Machine-learning estimates, not calculations

When rock-salt LiH(100) covered by sillenite Bi12SiO20(100) is calculated with ML-estimated r2SCAN+rVV10, the separation work is 0.79 J/m^2.
When hexagonal TaB2(10-11) covered by orthorhombic Nb2C(201) is calculated with ML-estimated r2SCAN+rVV10, the separation work is 3.64 J/m^2.
When Fd-3m Pd13Te3(111) on Pa-3 RuTe2(111) is calculated with ML-estimated r2SCAN+rVV10 (remark: this method failed a lab check: work of separation), the separation work is 2.55 J/m^2.
We ran ML-estimated r2SCAN+rVV10 on CsCl-type PrHg(110) covered by cubic TaC(100) and found that its separation work is 1.83 J/m^2.
When monoclinic Ta2O5(100) covered by orthorhombic Pd3S(001) is calculated with ML-estimated r2SCAN+rVV10 (remark: this method failed a lab check: work of separation), the separation work is 1.01 J/m^2.
When cubic ScS(100) covered by B2 HoMg(110) is calculated with ML-estimated r2SCAN+rVV10, the separation work is 1.37 J/m^2.
We ran ML-estimated r2SCAN+rVV10 on cubic Xe(111) covered by zinc-blende AlSb(110) and found that its separation work is 0.15 J/m^2.
When Pm-3m VTc(110) on Pn-3m Cu2O(110) is calculated with ML-estimated r2SCAN+rVV10 (remark: this method failed a lab check: work of separation), the separation work is 2.91 J/m^2.
We ran ML-estimated r2SCAN+rVV10 on hexagonal Ti2GaC(0001) covered by A15 Nb3Au(110) and found that its separation work is 4.06 J/m^2.
When tetragonal Ca2ZnN2(001) covered by orthorhombic CaTi2O4(001) is calculated with ML-estimated r2SCAN+rVV10 (remark: this method failed a lab check: work of separation), the separation work is 1.28 J/m^2.
We ran ML-estimated r2SCAN+rVV10 on orthorhombic InBr(010) covered by tetragonal Hf3Ge2(100) (remark: this method failed a lab check: work of separation) and found that its separation work is 1.54 J/m^2.
When hexagonal K3Sb(0001) covered by hexagonal Ti(10-11) is calculated with ML-estimated r2SCAN+rVV10 (remark: this method failed a lab check: work of separation), the separation work is 0.9 J/m^2.